Q: What does ML-r²SCAN+rVV10 give for an Ag (001)/NaTaO3 (120) stack (remark: this method failed a lab check)?
A: The work of interfacial separation per unit area is 0.5 J/m^2.

Task: estimate the ML-r²SCAN+rVV10 result for Al(111) on Mo2C(111) (ζ-Fe2N structure) (remark: this method failed a lab check).
Answer: work of interfacial separation per unit area 3.2 J/m^2

Task: estimate the ML-r²SCAN+rVV10 result for Y(0001) on VN(001) (rock salt structure) (remark: this method failed a lab check).
Answer: work of interfacial separation per unit area 2.6 J/m^2

Q: What does ML-r²SCAN+rVV10 give for a Rh (111)/ZrN (110) stack (remark: this method failed a lab check)?
A: The work of interfacial separation per unit area is 4.1 J/m^2.

Q: What does ML-r²SCAN+rVV10 give for TiN(001) on HfSiO4(100) (zircon structure) (remark: this method failed a lab check)?
A: The work of interfacial separation per unit area is 0.8 J/m^2.

Q: What does ML-r²SCAN+rVV10 give for a Cr (110)/Sr-terminated SrHfO3 (101) stack (remark: this method failed a lab check)?
A: The work of interfacial separation per unit area is 1.3 J/m^2.

Q: What does ML-r²SCAN+rVV10 give for a Co (0001)/Ni2Si (210) stack (remark: this method failed a lab check)?
A: The work of interfacial separation per unit area is 4.1 J/m^2.

Q: What does ML-r²SCAN+rVV10 give for a Pt (111)/NbN (001) stack (remark: this method failed a lab check)?
A: The work of interfacial separation per unit area is 3.4 J/m^2.

Task: estimate the ML-r²SCAN+rVV10 result for Sb(0001) on SrF2(110) (fluorite structure) (remark: this method failed a lab check).
Answer: work of interfacial separation per unit area 0.2 J/m^2

Task: estimate the ML-r²SCAN+rVV10 result for a CuPd (110)/C49-type TiSi2 (111) stack (remark: this method failed a lab check).
Answer: work of interfacial separation per unit area 3.4 J/m^2

Task: estimate the ML-r²SCAN+rVV10 result for an Ag (001)/LiYF4 (112) stack (remark: this method failed a lab check).
Answer: work of interfacial separation per unit area 0.4 J/m^2

Task: estimate the ML-r²SCAN+rVV10 result for an Al3Sc (111)/LaScO3 (010) stack (remark: this method failed a lab check).
Answer: work of interfacial separation per unit area 1.5 J/m^2

Q: What does ML-r²SCAN+rVV10 give for a Na (110)/SrVO3 (110) stack (remark: this method failed a lab check)?
A: The work of interfacial separation per unit area is 1.0 J/m^2.

Q: What does ML-r²SCAN+rVV10 give for an Ir (111)/zinc blende-type SiC (110) stack (remark: this method failed a lab check)?
A: The work of interfacial separation per unit area is 4.0 J/m^2.

Q: What does ML-r²SCAN+rVV10 give for a CuZn (110)/Ta-terminated TaB2 (0001) stack (remark: this method failed a lab check)?
A: The work of interfacial separation per unit area is 4.2 J/m^2.

Q: What does ML-r²SCAN+rVV10 give for a Nb (110)/Ta2O5 (111) stack (remark: this method failed a lab check)?
A: The work of interfacial separation per unit area is 2.2 J/m^2.

Task: estimate the ML-r²SCAN+rVV10 result for Pb(111) on YAlO3(001) (orthorhombic perovskite structure) (remark: this method failed a lab check).
Answer: work of interfacial separation per unit area 0.6 J/m^2

Q: What does ML-r²SCAN+rVV10 give for a CoAl (110)/Zr-terminated Zr2SnC (0001) stack (remark: this method failed a lab check)?
A: The work of interfacial separation per unit area is 4.3 J/m^2.

Task: estimate the ML-r²SCAN+rVV10 result for a V (110)/YF3 (001) stack (remark: this method failed a lab check).
Answer: work of interfacial separation per unit area 1.1 J/m^2

Task: estimate the ML-r²SCAN+rVV10 result for an Ir (111)/InTaO4 (010) stack (remark: this method failed a lab check).
Answer: work of interfacial separation per unit area 1.5 J/m^2

Q: What does ML-r²SCAN+rVV10 give for CoAl(110) on Pd2Si(10−11) (Fe2P structure) (remark: this method failed a lab check)?
A: The work of interfacial separation per unit area is 3.0 J/m^2.

Q: What does ML-r²SCAN+rVV10 give for Pt(111) on MoN(10−10) (δ-MoN structure) (remark: this method failed a lab check)?
A: The work of interfacial separation per unit area is 3.0 J/m^2.

Task: estimate the ML-r²SCAN+rVV10 result for a Cd (0001)/Nb-terminated NbB2 (0001) stack (remark: this method failed a lab check).
Answer: work of interfacial separation per unit area 3.0 J/m^2

Task: estimate the ML-r²SCAN+rVV10 result for Sc(0001) on AlF3(10−10) (rhombohedral trifluoride structure) (remark: this method failed a lab check).
Answer: work of interfacial separation per unit area 1.6 J/m^2